A fitted model's guesses (not simulated directly)

compound, space group, case, theory, remark, result
a-Au–S (17 at.% Au and 83 at.% S), -, -, ML-HSE06, a learned potential made the glass, estimated gap without tail states 2.24 eV
GaP₀.₂₅As₀.₇₅/Al₀.₃₇₅Ga₀.₆₂₅As₀.₈₁₂₅Sb₀.₁₈₇₅ heterojunction on Si₀.₉₀₆₂₅Ge₀.₀₉₃₇₅(001), -, -, ML-HSE06 + SOC, this method failed a lab check, electron barrier from the first layer into the second -0.01 eV
amorphous Si76Ti15Sr9 oxide, -, -, ML-r²SCAN, a learned potential made the glass, formation energy -2.99 eV/atom
rhombohedral Rh₃S₂ (10-14), R32, -, ML-RPBE, -, work function 4.75 eV
Na₂O (111) deposited on SnS₂ (0001), -, -, ML-r²SCAN+rVV10 with HSE06 band edges, -, valence offset (film less substrate) 1.13 eV
"a-Ge–Sb–Te–S (12 at.% Ge, 35 at.% Sb, 10 at.% Te and 43 at.% S)", -, -, ML-r²SCAN+rVV10, a learned potential made the glass, density 4.44 g/cm³
tetragonal NaAlSi₂As₄, I-4, point defect V_{As}, ML-HSE06, further charges may be stable, transition level above valence band (+1/0) 0.53 eV
Ta5Si3 on β-Ga2O3(001), -, -, ML-r²SCAN with HSE06 band edges, this method failed a lab check, electron barrier 0.28 eV
InAs0.9375Sb0.0625/In0.1875Al0.8125As0.1875Sb0.8125 on In0.125Ga0.875As(001), -, -, ML-HSE06 + SOC, this method failed a lab check, electron barrier from the first layer into the second 0.74 eV
TeO₂ (100) with a CuPd (110) overlayer, -, -, ML-r²SCAN+rVV10 with HSE06 band edges, -, electron barrier 1.93 eV
"a-Ga–Al–Se (33 at.% Ga, 15 at.% Al and 52 at.% Se)", -, -, ML-r²SCAN, a learned potential made the glass, static dielectric constant 11.7
trigonal Li₄Zn₂P₂S, P-3m1, -, ML-r²SCAN+rVV10, -, electron effective mass 0.39 electron masses
NbC (100)/1L-WS₂ contact, -, -, ML-r²SCAN+rVV10 with HSE06 band edges, this method failed a lab check, electron barrier 0.23 eV
Zr4NiMo2, Cmcm, -, ML-r²SCAN, -, formation energy -0.13 eV per atom
orthorhombic Be₂ZnCd₄Hg₄Te₁₁ (011), I2₁2₁2₁, from the bulk band edges, ML-HSE06, -, ionization energy 5.52 eV
trigonal Cr₂ZrTe₈, P-3m1, -, ML-r²SCAN, -, bulk modulus 23.0 GPa